Estimates, from a fitted model

For each compound: ML-estimated volume per atom [Å^3]; ML-estimated heat of formation [eV/at.]; ML-estimated highest zone-center phonon frequency [THz]
ErY3S6 [P21/m] = 22.9 -2.4 10.6
Ba$_{2}$Sm$_{2}$Sc$_{4}$O$_{11}$ = 13.76 -3.7 20.9
NiHOF = 9.08 -1.6 72.6
Fe$_{6}$Ge$_{5}$Rh = 13.19 -0.18 9.29
LuMg$_{4}$Ga$_{8}$ = 18.81 -0.28 8.33
Ca$_{6}$V$_{3}$PdO$_{12}$F$_{7}$ = 13.12 -3.1 28.8
Na$_{2}$Sr$_{3}$H$_{8}$C$_{8}$O$_{16}$ = 11.47 -1.5 76.9
SmTi$_{6}$O$_{6}$ = 11.63 -2.7 17.6
Sr$_{2}$Ta$_{2}$O$_{6}$F = 13.67 -3.3 23.5
BaHgBi$_{2}$ = 32.7 -0.62 3.40
GdRu$_{5}$ = 16.34 -0.03 8.58
Cs$_{2}$B$_{4}$O$_{7}$ = 14.57 -2.6 45.5
rhombohedral Cs$_{3}$NdSe$_{3}$O$_{12}$ [#161] = 19.29 -1.7 27.4
Ba$_{1.02}$MgNb$_{2}$O$_{9}$Sr$_{1.98}$ = 13.24 -3.2 24.6
NdTe$_{2}$O = 24.6 -1.8 11.0
SrPb$_{2}$ = 33.1 -0.47 3.55
Al$_{5}$Si$_{2}$H$_{6}$ = 13.54 -0.02 43.3
ZnSnIr$_{2}$ = 15.02 -0.30 6.59
hexagonal Cl$_{9}$Cs$_{3}$Ga$_{2}$ [#194] = 31.4 -1.9 11.2
Pt$_{2}$Ge = 16.12 -0.39 6.96
Tc1.8Re0.2O7 = 14.95 -1.4 32.5
YInN$_{2}$ = 14.14 -1.0 16.4
As2Au = 20.1 -0.02 6.64
Tb$_{2}$GaO$_{2}$ = 17.38 -2.7 14.9